Neural-network predictions for known or invented materials

With ML-r²SCAN+rVV10, we obtain for a-Si-B-O-N (cation ratio Si:B = 73:27, N/(N+O) = 0.54) (remark: a learned potential made the glass) a modulus of elasticity of 144 GPa.

Calculations on a Se-for-P substitution (SeP) in SrMn₂P₂ in P3̄m1, #164 with ML-r²SCAN with HSE06 band edges (remark: further charges may be stable) yield a (0/-) CTL above the VBM of 1.57 eV.

Calculations on Cs4PaPbCO3F9 in P2/c with ML-r2SCAN yield a hole mass of 5.5 mₑ.

Calculations on Hg0.5Mg0.5Te/Zn0.25Mg0.75Te on Hg0.0625Cd0.9375Te(001) with ML-HSE06 + SOC (remark: this method failed a lab check) yield a conduction band lineup (second layer measured from the first layer) of 0.97 eV.

Calculations on Ni₂Fe(CN)₆ in P3̄1m, #162 with ML-r2SCAN yield a G of 27.9 GPa.

With ML-r²SCAN+U, we obtain for K₅Nb₃F₁₄ in P4/mnc, #128 a compression modulus of 31.9 GPa.

Calculations on V on Ga's site in CaGa2Se4 in Fddd with ML-HSE06 (remark: further charges may be stable) yield a (+/0) CTL above the VBM of 0.42 eV.

Calculations on a-Hf–Te–S (38 at.% Hf, 37 at.% Te and 25 at.% S) with ML-r²SCAN+rVV10 (remark: a learned potential made the glass) yield a gravimetric density of 8.16 g cm⁻³.